Learned estimates of DFT results for materials that may not exist (not simulated directly)

Compound; Symmetry; System; Method; Remark; (-/0) thermodynamic transition level above the valence band edge [eV]
Li5TaO5; C2/m; N(O); ML-r2SCAN with HSE06 band edges; further charges may be stable; 1.75
Cu2HgSiTe3S; Cm; Nb on Si's site; ML-r2SCAN+rVV10 with HSE06 band edges; further charges may be stable; 0.74
feldspar-type SrGa2Si2O8; -; Mn(Ga); ML-HSE06; further charges may be stable; 3.37
FeSe2; P1; N(Se); ML-HSE06; further charges may be stable; 0.97
ordered CdBr0.5Cl1.5; R-3m; V(Cl); ML-r2SCAN+rVV10 with HSE06 band edges; further charges may be stable; 3.55
Ca2Ge7O16; P-4b2; N(O); ML-r2SCAN with HSE06 band edges; further charges may be stable; 2.55
Tl2Li14Pb3O14; Immm; V(Tl); ML-r2SCAN with HSE06 band edges; further charges may be stable; 0.80
Al2O3; R-3c; Mo on Al's site; ML-r2SCAN with HSE06 band edges; further charges may be stable; 6.22
Ag2Al2Te3Se; C2; V(Se); ML-DD-RSH-CAM; further charges may be stable; 1.66
MgSe; P6_3mc; N(Se); ML-DD-RSH-CAM; further charges may be stable; 1.33
AuAsO4; C2/c; N(O); ML-HSE06; further charges may be stable; 2.81
CaZnMo2O6; C2/c; Zn(Ca); ML-r2SCAN with HSE06 band edges; further charges may be stable; 2.04